Machine-learning estimates, not calculations

crystal, method, remark, work of separation per unit area [J/m^2]
Cu3Sn (001) [Pmmn]/VIr3 (100) [Pm-3m], estimated r2SCAN+rVV10, -, 3.92
Ta2N (10-10) [P-31m]/LaPb3 (110) [Pm-3m], estimated r2SCAN+rVV10, -, 2.23
Fm-3m Co2MnGa(110) on Fm-3m Rb2PbCl6(110), estimated r2SCAN+rVV10, this method failed a lab check: work of separation, 1.6
P6/mmm HfB2(0001) on P63/mmc SrCuAs(0001), estimated r2SCAN+rVV10, this method failed a lab check: work of separation, 1.46
TaB2 (0001) [P6/mmm]/Mo5Si3 (101) [I4/mcm], estimated r2SCAN+rVV10, -, 5.05
PaAs (100) [Fm-3m]/Hf3Te2 (001) [I4/mmm], estimated r2SCAN+rVV10, -, 0.65
P6/mmm TaB2(0001) on Pm-3m NdCd(110), estimated r2SCAN+rVV10, -, 3.36
Ir (110) [Fm-3m]/Co2Si (100) [Pnma], estimated r2SCAN+rVV10, -, 5.81
Fm-3m Ir(110) on F-43m TmNiSb(110), estimated r2SCAN+rVV10, this method failed a lab check: work of separation, 3.71
ScB12 (110) [Fm-3m]/KSmS2 (10-14) [R-3m], estimated r2SCAN+rVV10, this method failed a lab check: work of separation, 1.33
VN (100) [Fm-3m]/ZrTe2 (0001) [P-3m1], estimated r2SCAN+rVV10, -, 0.71
ZnGa2Te4 (100) [I-4]/SnF4 (001) [I4/mmm], estimated r2SCAN+rVV10, -, 0.21